Q: What does ML-r²SCAN give for the (111) surface of Y2Ge5Ga3 [Cmc21]?
A: The surface formation energy is 0.79 J m⁻².

Task: estimate the ML-r2SCAN+rVV10 result for the Pd₄Hf₄Ta(2 0 1) surface [C2/m].
Answer: electron work function 4.04 eV

Q: What does ML-HSE give for CuZn₂Tl₅Ba₆O₁₆ [I4̄2m]?
A: The predicted energy band gap is 0.24 eV.

Task: estimate the ML-r2SCAN+rVV10 with HSE06 band edges result for sodium bromide (110) [Fm3̄m] grown on Ba₂ZnN₂(101) [I4/mmm], fit 3.
Answer: band offset VBM(NaBr) − VBM(Ba₂ZnN₂) -3.01 eV

Task: estimate the ML-r²SCAN result for La2Y3Ni2 [C2/m].
Answer: B0 43.0 GPa

Task: estimate the ML-r²SCAN result for FeSiP₃Se₄ [Cmc2₁].
Answer: clamped-ion dielectric permittivity ε(∞) 8.6

Task: estimate the ML-r2SCAN+rVV10 result for melt-quenched amorphous Ti₀.₅Hf₀.₄Mg₀.₁O₁.₉ (remark: a learned potential made the glass).
Answer: tensile modulus 133 GPa

Task: estimate the ML-r2SCAN with HSE06 band edges result for the Ta₃Sb/gallium nitride (0001) metal-semiconductor junction (remark: this method failed a lab check).
Answer: n-type barrier height 0.52 eV

Q: What does ML-r²SCAN give for melt-quenched amorphous Te₀.₅₇Al₀.₄₃O₁.₇₈ (remark: a learned potential made the glass)?
A: The predicted Eg including tail states is 2.63 eV.

Task: estimate the ML-r²SCAN result for melt-quenched amorphous zinc zirconium oxynitride (Zr/(Zn+Zr) = 0.35, N/(N+O) = 0.59) (remark: a learned potential made the glass).
Answer: low-frequency dielectric constant 20.8

Task: estimate the ML-BEEF-vdW, on RPBE's structures result for the NiO(0001) surface [P6₃/mmc].
Answer: S adsorption energy (BEEF-vdW) -0.26 eV

Q: What does ML-r²SCAN give for the Al₃ZnSc₂(123̄2) surface [R3̄m]?
A: The electron work function is 3.82 eV.

Q: What does ML-r2SCAN+U give for CoSeTeO₆ [P6₃/mcm]?
A: The CBM effective mass is 0.49 m₀.

Q: What does ML-r²SCAN give for a-HfO₂ covered by crystalline NbTaN₂, with 7 O/nm² at the interface (remark: a learned potential made the glass)?
A: The rigid work of separation is 4.37 J m⁻².

Task: estimate the ML-HSE06 + SOC result for the interface of In₀.₀₆₂₅Ga₀.₉₃₇₅As₀.₈₇₅P₀.₁₂₅ with InₓAl₁₋ₓAs (x = 0.0625) grown on GaAs(001) (remark: this method failed a lab check).
Answer: band offset VBM(In₀.₀₆₂₅Ga₀.₉₃₇₅As₀.₈₇₅P₀.₁₂₅) − VBM(In₀.₀₆₂₅Al₀.₉₃₇₅As) 0.47 eV

Q: What does ML-r2SCAN+rVV10 give for melt-quenched amorphous Si₀.₇₇In₀.₂₃O₁.₈₉ (remark: a learned potential made the glass)?
A: The tensile modulus is 67 GPa.

Task: estimate the ML-r²SCAN result for the Ti₂AlN/gallium phosphide (110) metal-semiconductor junction.
Answer: interface energy per unit area -0.50 J m⁻²

Q: What does ML-r²SCAN give for TcBaLi₃N₃ [R3̄]?
A: The hole effective mass mh* is 2.60 m₀.

Q: What does ML-HSE06, on the structure from r2SCAN+U give for Na2Si2O5 [I4/m]?
A: The clamped-ion dielectric permittivity ε(∞) is 2.20.

Q: What does ML-HSE06 + SOC give for In0.3125Ga0.6875P/Al0.625Ga0.375As0.3125P0.6875 on AlP0.375Sb0.625(110) (remark: this method failed a lab check)?
A: The band offset CBM(Al₀.₆₂₅Ga₀.₃₇₅As₀.₃₁₂₅P₀.₆₈₇₅) − CBM(In₀.₃₁₂₅Ga₀.₆₈₇₅P) is 0.16 eV.

Q: What does ML-r²SCAN give for Si2In3 [C2/m]?
A: The enthalpy of formation is 0.10 eV atom⁻¹.

Task: estimate the ML-HSE06 + SOC result for the interface of HgₓMg₁₋ₓS (x = 0.5625) with Hg₀.₃₁₂₅Zn₀.₆₈₇₅Se₀.₆₈₇₅Te₀.₃₁₂₅ grown on GaAs(001) (remark: this method failed a lab check).
Answer: band offset CBM(Hg₀.₃₁₂₅Zn₀.₆₈₇₅Se₀.₆₈₇₅Te₀.₃₁₂₅) − CBM(Hg₀.₅₆₂₅Mg₀.₄₃₇₅S) 0.36 eV

Q: What does an ML model of a dielectric-dependent hybrid + SOC give for the interface of β-Al₀.₂₅In₀.₅Ga₁.₂₅O₃ with β-AlInₓGa₁₋ₓO₃ (x = 0.5) grown on β-AlGaO₃(2̄01) (remark: this method failed a lab check)?
A: The band offset VBM(β-Al₀.₂₅In₀.₅Ga₁.₂₅O₃) − VBM(β-AlIn₀.₅Ga₀.₅O₃) is 0.16 eV.

Q: What does ML-r²SCAN give for a single V ↔ Hf site swap in cubic V₂HfO₇ [Pa3̄] (charge: 0)?
A: The formation energy of a close antisite pair is 2.64 eV.

Task: estimate the ML-DFT-LDA result for Mn₃ScAs₂ [C2/m].
Answer: enthalpy of formation -0.50 eV atom⁻¹

Q: What does ML-HSE give for AgCaSrF₅ [P4/mmm]?
A: The clamped-ion dielectric permittivity ε(∞) is 2.24.

Task: estimate the ML-r²SCAN result for OsFe₁₇Cu₁₂O₄₀ [C2/m] (remark: without LO-TO splitting).
Answer: highest phonon wavenumber at q = 0 (without LO–TO splitting) 690 cm-1

Task: estimate the ML-r2SCAN+U and HSE06 result for Ni3(SbO4)2 [Cmce].
Answer: εs 8.3

Task: estimate the ML-r²SCAN result for the Cu₃Pd(2 2 1) surface [Pm3̄m].
Answer: surface formation energy 1.71 J m⁻²

Q: What does ML-r²SCAN give for Y3Ga3As2Se6 [I4132] (remark: without LO-TO splitting)?
A: The highest phonon wavenumber at q = 0 (without LO–TO splitting) is 277 cm-1.

Task: estimate the ML-r²SCAN result for the Pu₂PaK₃S₆(1 0 1̄) surface [C2/m].
Answer: surface formation energy 0.44 J m⁻²

Task: estimate the ML-r²SCAN result for CuPd₃Ni₄ [P4mm].
Answer: G 70 GPa